Estimated by a model fitted to DFT

We ran ML-estimated r2SCAN+rVV10 on the BaHfN$_{2}$(001)/CsF(110) interface and found that its interface separation energy is 0.6 J m⁻².
We ran ML-estimated r2SCAN+rVV10 on the Pd$_{2}$Si(0001)/TaS$_{2}$(0001) interface and found that its interface separation energy is 1.64 J m⁻².
We ran ML-estimated r2SCAN+rVV10 on the MgAl$_{2}$Se$_{4}$(0001)/SrTe(100) interface and found that its interface separation energy is 0.24 J m⁻².
When Pm-3n W(111) on P63/mmc Co(10-10) is calculated with ML-estimated r2SCAN+rVV10, the interface separation energy is 5.06 J m⁻².
We ran ML-estimated r2SCAN+rVV10 on Pnma SrTa2O6(100) on Pnma NdGaO3(001) and found that its interface separation energy is 2.62 J m⁻².
When the TbHg(110)/Ru$_{2}$Si(100) interface is calculated with ML-estimated r2SCAN+rVV10, the interface separation energy is 3.73 J m⁻².
We ran ML-estimated r2SCAN+rVV10 on the Sn(100)/ScB$_{2}$(0001) interface and found that its interface separation energy is 2.57 J m⁻².
We ran ML-estimated r2SCAN+rVV10 on P63/mmc Os(0001) on R-3c Al2O3(0001) (remark: this method failed a lab check: work of separation) and found that its interface separation energy is 2.12 J m⁻².
When the YZn(110)/YVO$_{4}$(110) interface is calculated with ML-estimated r2SCAN+rVV10 (remark: this method failed a lab check: work of separation), the interface separation energy is 1.5 J m⁻².
When I4/mcm Fe2B(101) on Cmcm LaRh(010) is calculated with ML-estimated r2SCAN+rVV10, the interface separation energy is 2.55 J m⁻².
We ran ML-estimated r2SCAN+rVV10 on the V$_{3}$Si(110)/ZnSnAs$_{2}$(110) interface (remark: this method failed a lab check: work of separation) and found that its interface separation energy is 3.63 J m⁻².
We ran ML-estimated r2SCAN+rVV10 on the LaCu$_{2}$(10-10)/YSi(001) interface and found that its interface separation energy is 2.7 J m⁻².
When the Ag(111)/LiC(101) interface is calculated with ML-estimated r2SCAN+rVV10 (remark: this method failed a lab check: work of separation), the interface separation energy is 0.54 J m⁻².
We ran ML-estimated r2SCAN+rVV10 on Ce(111) bonded to NiSi(111) (MnP structure) (remark: this method has passed no lab check, and failed one on pairs that react) and found that its work of interfacial separation per unit area is 3.21 J m⁻².
When the Ca(111)/LaNbO$_{4}$(22-1) interface is calculated with ML-estimated r2SCAN+rVV10 (remark: this method failed a lab check: work of separation), the interface separation energy is 1.44 J m⁻².
We ran ML-estimated r2SCAN+rVV10 on the Ti$_{2}$InN(0001)/Hf$_{5}$Si$_{3}$(10-11) interface and found that its interface separation energy is 3.81 J m⁻².
We ran ML-estimated r2SCAN+rVV10 on the GaP(110)/AgAlTe$_{2}$(101) interface and found that its interface separation energy is 0.59 J m⁻².
We ran ML-estimated r2SCAN+rVV10 on the LaRu$_{2}$(110)/orthorhombic perovskite BaTiO$_{3}$(010) interface (remark: this method failed a lab check: work of separation) and found that its interface separation energy is 1.91 J m⁻².
When Pna21 BeSiN2(010) on Pnnm OsSb2(101) is calculated with ML-estimated r2SCAN+rVV10, the interface separation energy is 1.9 J m⁻².
We ran ML-estimated r2SCAN+rVV10 on the HfH$_{2}$(101)/LuS(100) interface and found that its interface separation energy is 1.24 J m⁻².
We ran ML-estimated r2SCAN+rVV10 on the InF$_{3}$(10-14)/ZnAs$_{2}$(100) interface and found that its interface separation energy is 0.93 J m⁻².
We ran ML-estimated r2SCAN+rVV10 on the RuB$_{2}$(110)/Pt$_{3}$Si(10-1) interface and found that its interface separation energy is 3.57 J m⁻².
When the Au(111)/NdMg$_{2}$(111) interface is calculated with ML-estimated r2SCAN+rVV10, the interface separation energy is 2.82 J m⁻².
We ran ML-estimated r2SCAN+rVV10 on the LaCu$_{2}$(0001)/RbAlF$_{4}$(001) interface (remark: this method failed a lab check: work of separation) and found that its interface separation energy is 0.22 J m⁻².
We ran ML-estimated r2SCAN+rVV10 on Cmcm Sr2Ta2O7(010) on Fd-3m Co3O4(100) and found that its interface separation energy is 1.41 J m⁻².
We ran ML-estimated r2SCAN+rVV10 on I41md NbAs(103) on P4/nmm InBi(001) and found that its interface separation energy is 0.71 J m⁻².
When Re(0001) on TiSi2(010) (C54 structure) is calculated with ML-estimated r2SCAN+rVV10 (remark: this method has passed no lab check, and failed one on pairs that react), the work of interfacial separation per unit area is 4.03 J m⁻².
We ran ML-estimated r2SCAN+rVV10 on P-3m1 AgScSe2(0001) on Fd-3m Ge(100) and found that its interface separation energy is 1.32 J m⁻².
When Sr(001) bonded to Nb-ended NbB$_{2}$(0001) (aluminium diboride structure) is calculated with ML-estimated r2SCAN+rVV10 (remark: this method has passed no lab check, and failed one on pairs that react), the work of interfacial separation per unit area is 1.72 J m⁻².
When the V$_{3}$B$_{2}$(201)/Zr$_{3}$Al$_{3}$C$_{5}$(0001) interface is calculated with ML-estimated r2SCAN+rVV10, the interface separation energy is 3.04 J m⁻².
We ran ML-estimated r2SCAN+rVV10 on the ZrGe(010)/YNi$_{2}$(111) interface and found that its interface separation energy is 2.73 J m⁻².
We ran ML-estimated r2SCAN+rVV10 on the monoclinic MoO$_{2}$(010)/ilmenite-type CaSnO$_{3}$(0001) interface (remark: this method failed a lab check: work of separation) and found that its interface separation energy is 0.9 J m⁻².